Surrogate-model predictions

formula	space group	case	theory	result
monoclinic HfO2	P21/c	Na_i defect immediately neighbouring one F atom in an interstitial position	ML-HSE06	pair binding energy at total charge 0 0.67 eV
θ-Al2O3	-	complex of a N_O substitution and a Li_i interstitial	surrogate HSE06	binding energy at E_F = the valence band's top -1.52 eV
monoclinic ZrO2	-	Sn_Zr-C_i complex	surrogate HSE06	pair binding energy at total charge -2 0.58 eV